Calculated results with some random noise added

{"formula": "anatase TiO2", "sg": "I41/amd", "case": "Nb on Ti's site next to a vacancy of Ti", "xc": "approximate hybrid DFT (HSE06)", "remark": "the host may rearrange around Nb_Ti–v_Ti(+1)", "ε(+/3-) − Ev [eV]": 1.68}
{"formula": "hafnon (hafnium orthosilicate)", "case": "Y–Ti defect pair (Y(Hf)–Ti(Hf))", "xc": "approximate hybrid DFT (HSE06)", "ε(2-/3-) − Ev [eV]": 6.98}
{"formula": "corundum (aluminium oxide)", "case": "vacancy–C defect pair (V(O)–C(Al))", "xc": "approximate hybrid DFT (HSE06)", "remark": "C_Al–v_O(+3) may not be converged; C_Al–v_O can rearrange into a lower defect", "ε(3+/+) − Ev [eV]": 3.52}
{"formula": "elemental silicon (Si)", "case": "migration of the Te(Si)–V(Si) pair, q=0, unpaired electrons: 2", "xc": "approximate hybrid DFT (HSE06)", "remark": "If the spin changes on the way, to 0 unpaired electrons, the barrier in r2SCAN could be as low as 1.95 eV; If the spin changes on the way, to 0 unpaired electrons, the barrier in HSE06 could be as low as 1.97 eV", "migration barrier for 3D percolation [eV]": 1.8}
{"formula": "monoclinic hafnium dioxide", "sg": "#14", "case": "La-on-Hf substitution", "xc": "approximate hybrid DFT (HSE06)", "remark": "the host may rearrange around La_Hf(+1)", "ε(+/0) − Ev [eV]": -0.07}
{"formula": "tungstenite (tungsten disulphide)", "sg": "#194", "case": "vacancy–Mo defect pair (V(W)–Mo(W))", "xc": "approximate hybrid DFT (HSE06)", "remark": "Mo_W–v_W(-3) may not be converged; v_W(-3) may not be converged", "binding energy of the complex (Mo(W)⁰ + V(W)³⁻ → (Mo(W)–V(W))³⁻, positive means attraction) [eV]": 0.34}
{"formula": "α-quartz germanium oxide", "case": "migration of the Ru interstitial, q=+1, unpaired electrons: 3", "xc": "approximate DFT (r2SCAN)", "migration energy barrier along the [0 0 1] direction [eV]": 0.66}
{"formula": "monoclinic zirconium oxide", "sg": "#14", "case": "Sc–Sc defect pair (Sc(Zr)–Sc(Zr))", "xc": "approximate hybrid DFT (HSE06)", "Ec − ε(0/2-) [eV]": 4.25}
{"formula": "cubic Sc2O3", "sg": "Ia-3", "case": "N on O's site next to Zr on Sc's site", "xc": "approximate hybrid DFT (HSE06)", "binding energy of the complex (N(O)⁰ + Zr(Sc)⁺ → (N(O)–Zr(Sc))⁺, positive means attraction) [eV]": 0.13}
{"formula": "elemental silver (Ag)", "case": "migration of the Pd(Ag)–V(Ag) pair", "xc": "approximate DFT (r2SCAN)", "migration barrier for 3D percolation [eV]": 1.06}
{"formula": "beta-gallia", "case": "vacancy–Ca defect pair (V(Ga)–Ca(Ga))", "xc": "approximate hybrid DFT (HSE06)", "remark": "Ca_Ga–v_Ga(0) can rearrange into a lower defect; Ca_Ga–v_Ga can rearrange into a lower defect", "acceptor ionization energy (0/-) [eV]": 1.81}
{"formula": "gallium(III) nitride (GaN)", "case": "Zn–Fe defect pair (Zn(Ga)–Fe(Ga))", "xc": "approximate hybrid DFT (HSE06)", "binding energy of the complex (Fe(Ga)⁰ + Zn(Ga)⁻ → (Fe(Ga)–Zn(Ga))⁻, positive means attraction) [eV]": 0.12}
{"formula": "4H-carborundum", "case": "O–Ti defect pair (Oᵢ–Ti(Si))", "xc": "approximate hybrid DFT (HSE06)", "binding energy of the complex (Ti(Si)⁰ + Oᵢ²⁻ → (Ti(Si)–Oᵢ)²⁻, positive means attraction) [eV]": 0.63}
{"formula": "cadmium(II) telluride (CdTe)", "case": "vacancy–Ga defect pair (V(Cd)–Ga(Cd))", "xc": "approximate hybrid DFT (HSE06)", "binding energy of the complex (neutral pair from neutral constituents, positive means attraction) [eV]": 1.2}
{"formula": "alpha-quartz silicon dioxide", "sg": "#154", "case": "Li–Ge defect pair (Liᵢ–Ge(Si))", "xc": "approximate hybrid DFT (HSE06)", "remark": "the host may rearrange around Li_i(-1)", "binding energy of the complex (Ge(Si)⁰ + Liᵢ⁻ → (Ge(Si)–Liᵢ)⁻, positive means attraction) [eV]": 3.36}
{"formula": "hafnium zirconate (HfZrO₄)", "sg": "#7", "case": "H–Ti defect pair (Hᵢ–Ti(Hf)), an ordered alloy", "xc": "approximate hybrid DFT (HSE06)", "donor ionization energy (+/0) [eV]": 1.36}
{"formula": "indium gallium zinc oxide (InGaZnO₄)", "sg": "#10", "case": "vacancy–N defect pair (V(Ga)–N(O)), an ordered alloy", "xc": "approximate hybrid DFT (HSE06)", "remark": "the host may rearrange around N_O–v_Ga(+1); the host may rearrange around N_O–v_Ga(0)", "ε(+/0) − Ev [eV]": 2.71}
{"formula": "zinc-blende boron nitride", "case": "migration of the Ti interstitial, q=+2", "xc": "approximate DFT (r2SCAN)", "migration barrier for 3D percolation [eV]": 0.64}
{"formula": "zinc-blende ZnS", "case": "migration of the In interstitial, q=+3", "xc": "approximate DFT (r2SCAN)", "remark": "In r2SCAN a form with the displaced host atom further from the guest, or the host further rearranged, lies up to 0.3 eV below the lowest compact form", "migration barrier for 3D percolation [eV]": 2.19}
{"formula": "aluminium nitride (AlN)", "case": "Y–Ge defect pair (Y(Al)–Ge(Al))", "xc": "approximate hybrid DFT (HSE06)", "remark": "the host may rearrange around Ge_Al–Y_Al(-1); the host may rearrange around Ge_Al–Y_Al(-2); some electrons of Ge_Al–Y_Al(-2) may be the host's own; a lower state of Ge_Al–Y_Al(-2) may be missing", "ε(-/2-) − Ev [eV]": 5.75}
{"formula": "zinc-blende InP", "sg": "F-43m", "case": "P on In's site next to P on In's site", "xc": "approximate hybrid DFT (HSE06)", "binding energy of the complex (P(In)⁰ + P(In)⁰ → (P(In)–P(In))⁰, positive means attraction) [eV]": 0.88}
{"formula": "hexagonal La2O3", "sg": "P-3m1", "case": "Y on La's site next to Zr on La's site", "xc": "approximate hybrid DFT (HSE06)", "binding energy of the complex (Fermi level at the host's own trapped hole's level, positive means attraction) [eV]": -0.12}
{"formula": "rhombohedral LaAlO3", "sg": "R-3c", "case": "vacancy of La next to interstitial H", "xc": "approximate hybrid DFT (HSE06)", "remark": "the host may rearrange around v_La–H_i(+2); a lower state of v_La–H_i(+2) may be missing", "binding energy of the complex (V(La)⁺ + Hᵢ⁺ → (V(La)–Hᵢ)²⁺, positive means attraction) [eV]": 1.64}
{"formula": "zinc(II) oxide (ZnO)", "case": "H–Li defect pair (Hᵢ–Li(Zn))", "xc": "approximate hybrid DFT (HSE06)", "remark": "Li_Zn probably holds its hole too weakly here", "binding energy of the complex (Fermi energy at mid-gap, positive means attraction) [eV]": 0.76}